At the ML-r²SCAN+rVV10 with HSE06 band edges level, the Au(111)/AlN(10-10) interface, coincidence cell 3 (remark: this method failed a lab check) shows a barrier height ΦBn of 3.35 eV.
At the ML-r²SCAN+rVV10 with HSE06 band edges level, the NiAs(10-10)/LaP(100) interface (remark: this method failed a lab check) shows a barrier height ΦBn of -0.26 eV.
According to ML-r²SCAN+rVV10 with HSE06 band edges, Cmcm ZrSi(001) on Fd-3m MgAl2O4(110) (remark: this method failed a lab check) has a barrier height ΦBn of 2.81 eV.
At the ML-r²SCAN+rVV10 with HSE06 band edges level, the Sc3InN(110)/tetragonal HfO2(001) interface (remark: this method failed a lab check) shows a barrier height ΦBn of 1.10 eV.
According to ML-r²SCAN+rVV10 with HSE06 band edges, the hexagonal C(0001)/LiBr(100) interface (remark: this method failed a lab check) has a barrier height ΦBn of 3.34 eV.
At the ML-r²SCAN+rVV10 with HSE06 band edges level, the V2GaC(0001)/BaTe3(001) interface (remark: this method failed a lab check) shows a barrier height ΦBn of 0.46 eV.
According to ML-r²SCAN+rVV10 with HSE06 band edges, the LiPd(10-10)/cubic ZnS(111)A interface (remark: this method failed a lab check) has a barrier height ΦBn of 1.48 eV.
At the ML-r²SCAN+rVV10 with HSE06 band edges level, Fm-3m TiN(100) on F-43m ZnS(100) (remark: this method failed a lab check) shows a barrier height ΦBn of 0.88 eV.